Properties predicted by machine learning for known or invented materials (not calculations):

amorphous SiO₂/HfO₂ with a mixed-oxide dipole layer (75% Rb, 25% P) was studied in ML-DFT (r2SCAN) (remark: a learned potential made the glass; this method failed a lab check; the HfO2 is largely crystalline), where its shift in threshold voltage equals -1.677 V.
amorphous SiO₂/HfO₂ with a mixed-oxide dipole layer (50% Ca, 50% Ti) was studied in ML-DFT (r2SCAN) (remark: a learned potential made the glass; this method failed a lab check; the HfO2 is largely crystalline), where its shift in threshold voltage equals -0.442 V.
cubic indium phosphide (110) on a rhombohedral lithium niobate (112̄0) substrate was studied in ML-r2SCAN+rVV10 (remark: this method failed a lab check), where its interface separation energy equals 0.74 J/m^2.
YNi2RhB (space group I4/mmm) was studied in ML-DFT (r2SCAN), where its formation energy per atom equals -0.56 eV per atom.
Within ML-evGW0, WSrO₄ (space group I4₁/a) is found to have an estimated E_gap of 7.41 eV.
Within ML-DFT (r2SCAN), Hf3Nb2Ga3 (space group P63/mcm) (remark: without LO-TO splitting) is found to have a highest-frequency Γ mode without LO–TO splitting of 282 cm^-1.
Ta₂TeMo₂C₂Se (space group Cmcm) was studied in ML-r2SCAN+rVV10, where its formation energy per atom equals -0.47 eV per atom.
amorphous tin-arsenic-tellurium-selenium (27 at.% Sn, 7 at.% As, 39 at.% Te and 27 at.% Se) was studied in ML-r2SCAN+rVV10 (remark: a learned potential made the glass), where its formation energy per atom (E_form) equals -0.09 eV per atom.
A neutral V_O center in TaO (space group Pm3̄m) (in the oxygen-rich limit) was studied in ML-DFT (r2SCAN), where its defect formation enthalpy ΔHf equals 5.73 eV.
Within an ML model of a dielectric-dependent hybrid with spin–orbit coupling, the La₀.₅Bi₀.₅LuO₃/K₀.₅Ag₀.₅TaO₃ interface grown on KTaO₃(001) (remark: this method failed a lab check) is found to have a valence band step from K₀.₅Ag₀.₅TaO₃ to La₀.₅Bi₀.₅LuO₃ of 0.94 eV.
the calcium hafnate/K₀.₅Na₀.₅Ta₀.₂₅Nb₀.₇₅O₃ interface grown on KTa₀.₂₅Nb₀.₇₅O₃(001) was studied in an ML model of a dielectric-dependent hybrid with spin–orbit coupling (remark: this method failed a lab check), where its valence band step from K₀.₅Na₀.₅Ta₀.₂₅Nb₀.₇₅O₃ to CaHfO₃ equals -0.43 eV.
Within ML-DFT (PBEsol), ZrFe6Ge6 (space group P6/mmm) is found to have an electrical resistivity at 300 K of 131 uOhm cm.
Within ML-DFT (r2SCAN), amorphous Si69La17K7Mg7 oxide (remark: a learned potential made the glass) is found to have a static relative permittivity of 7.5.
Within ML-DFT (r2SCAN), Rb3Li3P2O8 (space group Pbca) is found to have a K0 of 46.8 GPa.
SnMnAc₂O₆ (space group C2/m) was studied in ML-r2SCAN+U, where its electron effective mass equals 0.42 m_0.
Within ML-r2SCAN+rVV10, Ca3BiBr3 (space group P63/mmc) (remark: without LO-TO splitting) is found to have a highest-frequency Γ mode without LO–TO splitting of 247 cm^-1.
Within ML-r2SCANh, La₃NaGeSe₃ (space group I4₁32) (remark: without LO-TO splitting) is found to have a highest-frequency Γ mode without LO–TO splitting of 191 cm^-1.
NbB(112) (space group Cmcm) was studied in ML-r2SCAN+rVV10, where its WF equals 3.77 eV.
Within ML-r2SCAN+rVV10, Al₅La₁₀I₄ (space group I4/mcm) is found to have a plasma frequency of 1.36 eV.
amorphous Nb0.7Si0.3O2.35 on GaSb was studied in ML-r2SCAN with hybrid band edges (remark: a learned potential made the glass; this method failed a lab check), where its conduction band step from GaSb to Nb₀.₇Si₀.₃O₂.₃₅ equals 0.91 eV.
bilayer black Se was studied in ML-r2SCAN+rVV10 (remark: this method failed a lab check), where its separation work equals 0.298 J/m^2.
ZrHf₆SiO₁₆ (space group P2₁) was studied in ML-hybrid DFT (HSE06), where its estimated E_gap equals 6.04 eV.
YAs on 4H-SiC(000-1) was studied in ML-r2SCAN with HSE06 band edges (remark: this method failed a lab check), where its Ec − EF at the interface equals 2.73 eV.
TiNa₂Ge₃O₉ (space group P6₃/m) was studied in ML-DFT (r2SCAN), where its hole effective mass equals 4.3 m_0.